1. C$_{13}$H$_9$N$_5$O$_2$ in P$\bar{1}$: ML-r2SCAN+rVV10 formation energy 0.01 eV/atom
2. Ir3Ca on amorphous Al2O3: ML-r²SCAN (remark: a learned potential made the glass; this method failed a lab check) effective work function 3.61 eV
3. AlTi2V2S8 in Imm2, Ti vacancy, in the growth that favours it most: ML-r2SCAN+rVV10 with HSE06 band edges (remark: further charges may be stable) formation energy with Fermi level in mid gap 1.87 eV
4. film of largely disordered BaZr on a-HfO$_2$: ML-r²SCAN (remark: a learned potential made the glass; this method failed a lab check) effective work function 3.28 eV
5. Ag$_2$Br$_{21}$Mo$_2$Rb$_5$V in Pmm2: ML-r2SCAN+U+rVV10 predicted band gap 0.09 eV
6. In$_{0.41}$Zn$_{0.38}$Sn$_{0.12}$Ga$_{0.09}$O$_{1.37}$ glass: ML-r2SCAN+rVV10 (remark: a learned potential made the glass) formation energy -1.72 eV/atom
7. AlCoSc$_3$Te$_7$ in P6$_3$, (Al_Co + Co_Al) defect complex, charge: 0: ML-r²SCAN energy to exchange two nearby atoms 0.67 eV
8. Lu$_2$S$_4$Sn in P4$_1$2$_1$2: ML-r2SCAN and r2SCAN+rVV10 static dielectric constant 28.9
9. MgGa$_2$O$_4$ (001) (spinel type) with a Pt (111) overlayer: ML-r2SCAN+rVV10 (remark: this method failed a lab check) work of separation 1.03 J/m²
10. AgS$_2$Y$_3$(131) surface in C2/m: ML-r²SCAN work function 2.99 eV
11. BN (110) (zinc blende structure) with a Ba (110) overlayer: ML-r2SCAN+rVV10 with HSE06 band edges electron barrier 1.68 eV
12. Ag$_4$CdGeSiTe$_8$Zn in P1: ML-r2SCAN+rVV10 hole mass 0.54 m_e
13. CuZn(110) on LaGaO3(120) (orthorhombic perovskite structure): ML-r2SCAN+rVV10 (remark: this method failed a lab check) work of separation 1.01 J/m²
14. hexagonal BN (0001)/Cu$_2$O (110), fit 2: ML-r2SCAN+rVV10 with HSE06 band edges valence offset (film less substrate) -2.60 eV
15. monolayer HfS2 on Cd(0001): ML-r2SCAN+rVV10 with HSE06 band edges (remark: this method failed a lab check) electron barrier 0.23 eV
16. bilayer VAgSb2S6: ML-r2SCAN+rVV10 (remark: this method failed a lab check) work of separation 0.349 J/m²